# A fitted model's guesses for possibly hypothetical materials (not first-principles results)

Within ML-DFT-r2SCAN, GaNiPdSr (space group R3m) is found to have a reflectance (633 nm) of 54.1 %.
Within ML-r²SCAN+rVV10, P42/mnm MgF2(110) on Fm-3m KBr(100) is found to have a shortest distance across of 2.65 Å.
Within ML-DFT-r2SCAN, Mn8Rh5C12 (space group C2/m) is found to have a Debye temperature of 614 K.
Within ML-DFT-r2SCAN, LaVSn3 (space group P63/mmc) is found to have a density of 7.16 g/cm³.
RaSe$_2$Sn (space group P4/mmm) was studied in ML-r²SCAN+rVV10 shifted to the HSE06 gap, where its onset of direct absorption at 1 per μm equals 0.79 eV.
Within ML-r²SCAN+U, NiVSi2O7 (space group P1) is found to have a largest atomic moment of 1.67 μB.
Within ML-DFT-r2SCAN, Ga$_2$La$_5$Si$_2$ (space group P2$_1$/c) is found to have a reflectance (550 nm) of 51.5 %.
Within ML-DFT-HSE06, a Mg-on-Se antisite defect (Mg$_{\mathrm{Se}}$) in MgNi$_3$Se$_4$ (space group P$\bar{4}$3m) (remark: further charges may be stable) is found to have a transition level below conduction band (0/-1) of 0.34 eV.
Li$_2$Rb$_3$Sn$_9$ (space group Immm) was studied in ML-DFT-r2SCAN, where its unscreened plasma energy of free electrons equals 3.21 eV.
Within ML-r²SCAN+U shifted to the HSE06 gap, ScGaMo2O8 (space group P-3m1) is found to have a birefringence at long wavelengths of 0.032.
Al$_2$Sr$_3$ (space group P6$_3$/mcm) was studied in ML-DFT-r2SCAN, where its reflectance (450 nm) equals 47.6 %.
Ca2Pd4InAl (space group P-3m1) was studied in ML-DFT-r2SCAN, where its hydrostatic bulk modulus equals 63 GPa.
TiNbV4 (space group F-43m) was studied in ML-DFT-r2SCAN, where its spin polarisation at Fermi level equals -33 %.
Al$_3$BaRh$_5$Sn$_3$Zn$_2$ (space group P$\bar{3}$m1) was studied in ML-DFT-r2SCAN, where its lowest plasma frequency equals 2.14 eV.
Within ML-DFT-r2SCAN, AlGa$_2$PdSc$_3$Ta$_2$ (space group Amm2) is found to have a longitudinal sound speed of 5.14 km/s.
Au$_3$Hf$_4$Pd$_2$ (space group P$\bar{3}$m1) was studied in ML-DFT-r2SCAN, where its Debye temperature equals 186 K.